{"formula": "monoclinic HgTi₂Zr₂Sb₃", "sg": "No. 15", "case": "neutral missing Sb atom (VSb), Sb-rich conditions", "xc": "ML-r2SCAN", "E_form [eV]": 3.24}
{"formula": "tetragonal FeCuSr₂O₃S", "sg": "No. 129", "case": "neutral missing Cu atom (VCu), Cu-rich conditions", "xc": "ML-r2SCAN", "E_form [eV]": 0.12}
{"formula": "tetragonal BiBa₂LiSe", "sg": "No. 129", "case": "neutral missing Se atom (VSe), Se-rich conditions", "xc": "ML-r2SCAN", "E_form [eV]": 4.95}
{"formula": "orthorhombic CsThSe", "sg": "No. 71", "case": "neutral missing Se atom (VSe), Se-rich conditions", "xc": "ML-r²SCAN+rVV10", "E_form [eV]": 4.73}
{"formula": "tetragonal Co₄ThYB₄", "sg": "No. 123", "case": "neutral missing B atom (VB), B-rich conditions", "xc": "ML-r2SCAN", "E_form [eV]": 2.47}
{"formula": "monoclinic Y₆GeSe₅", "sg": "No. 12", "case": "neutral missing Ge atom (VGe), Ge-rich conditions", "xc": "ML-r2SCAN", "E_form [eV]": 3.48}
{"formula": "Hf2Ti4Cr9Sn3S30", "sg": "C2", "case": "neutral Sn vacancy, Sn-rich", "xc": "ML-r²SCAN+rVV10", "E_form [eV]": 1.32}
{"formula": "tetragonal InPO₄", "sg": "No. 141", "case": "neutral missing P atom (VP), P-rich conditions", "xc": "ML-r2SCAN", "E_form [eV]": 13.51}
{"formula": "LiSc4AlGe3S14", "sg": "P-1", "case": "neutral S vacancy, S-rich", "xc": "ML-r²SCAN+rVV10", "E_form [eV]": 1.51}
{"formula": "triclinic NiP₁₀", "sg": "No. 2", "case": "neutral missing P atom (VP), P-rich conditions", "xc": "ML-r²SCAN+rVV10", "E_form [eV]": 1.46}
{"formula": "orthorhombic CrInSe₃", "sg": "No. 62", "case": "neutral missing In atom (VIn), In-rich conditions", "xc": "ML-r²SCAN+U", "E_form [eV]": 3.36}
{"formula": "orthorhombic W₂MoZr₇N₁₃", "sg": "No. 26", "case": "neutral missing N atom (VN), N-rich conditions", "xc": "ML-r2SCAN", "E_form [eV]": 1.24}
{"formula": "SrPbGeO5", "sg": "P21/c", "case": "neutral Pb vacancy, Pb-rich", "xc": "ML-r2SCAN", "E_form [eV]": 7.15}
{"formula": "tetragonal ZnIr₂Nb", "sg": "No. 139", "case": "neutral missing Ir atom (VIr), Ir-rich conditions", "xc": "ML-r2SCAN", "E_form [eV]": 2.01}
{"formula": "monoclinic Ru₃Ir₂Ba₅O₁₅", "sg": "No. 8", "case": "neutral missing O atom (VO), O-rich conditions", "xc": "ML-r2SCAN", "E_form [eV]": 2.95}
{"formula": "rhombohedral ScSbTe₃", "sg": "No. 160", "case": "neutral missing Te atom (VTe), Te-rich conditions", "xc": "ML-r²SCAN+rVV10", "E_form [eV]": 1.88}
{"formula": "cubic Ir₈CuTi₅Mg₃Y", "sg": "No. 227", "case": "neutral missing Y atom (VY), Y-rich conditions", "xc": "ML-r2SCAN", "E_form [eV]": 2.60}
{"formula": "NaAc3CdO6", "sg": "R-3c", "case": "neutral Na vacancy, Na-rich", "xc": "ML-r2SCAN", "E_form [eV]": 3.74}
{"formula": "TaRu3", "sg": "P-6m2", "case": "neutral Ru vacancy, Ru-rich", "xc": "ML-r2SCAN", "E_form [eV]": 2.06}
{"formula": "orthorhombic ZrRb₂O₃", "sg": "No. 63", "case": "neutral missing O atom (VO), O-rich conditions", "xc": "ML-r2SCAN", "E_form [eV]": 6.21}
{"formula": "monoclinic GaAg₃BaSe₄", "sg": "No. 12", "case": "neutral missing Se atom (VSe), Se-rich conditions", "xc": "ML-r²SCAN+rVV10", "E_form [eV]": 1.83}
{"formula": "orthorhombic PtGe₂O₆", "sg": "No. 58", "case": "neutral missing O atom (VO), O-rich conditions", "xc": "ML-r2SCAN", "E_form [eV]": 3.08}
{"formula": "orthorhombic Co₆GaY₅", "sg": "No. 44", "case": "neutral missing Y atom (VY), Y-rich conditions", "xc": "ML-r2SCAN", "E_form [eV]": 2.14}
{"formula": "monoclinic W₃Na₂Te₄", "sg": "No. 15", "case": "neutral missing Te atom (VTe), Te-rich conditions", "xc": "ML-r2SCAN", "E_form [eV]": 2.82}
{"formula": "monoclinic Ra₈Sb₄O₁₇", "sg": "No. 8", "case": "neutral missing Sb atom (VSb), Sb-rich conditions", "xc": "ML-r2SCAN", "E_form [eV]": 4.03}
{"formula": "hexagonal AuTaZrC", "sg": "No. 194", "case": "neutral missing C atom (VC), C-rich conditions", "xc": "ML-r2SCAN", "E_form [eV]": 2.92}
{"formula": "cubic AgRh₄Pt₄Mn₄Sb₃", "sg": "No. 215", "case": "neutral missing Pt atom (VPt), Pt-rich conditions", "xc": "ML-r2SCAN", "E_form [eV]": 0.50}
{"formula": "orthorhombic ScSi", "sg": "No. 63", "case": "neutral missing Sc atom (VSc), Sc-rich conditions", "xc": "ML-r2SCAN", "E_form [eV]": 3.41}
{"formula": "monoclinic AuCuNa₄P₂", "sg": "No. 12", "case": "neutral missing P atom (VP), P-rich conditions", "xc": "ML-r2SCAN", "E_form [eV]": 2.63}
{"formula": "tetragonal InRh₆Fe", "sg": "No. 123", "case": "neutral missing Fe atom (VFe), Fe-rich conditions", "xc": "ML-r2SCAN", "E_form [eV]": 2.20}
{"formula": "tetragonal Hg₃K₁₀Cl₁₆", "sg": "No. 87", "case": "neutral missing K atom (VK), K-rich conditions", "xc": "ML-r²SCAN+rVV10", "E_form [eV]": 5.37}
{"formula": "monoclinic TaLi₃Se₄", "sg": "No. 15", "case": "neutral missing Li atom (VLi), Li-rich conditions", "xc": "ML-r2SCAN", "E_form [eV]": 2.97}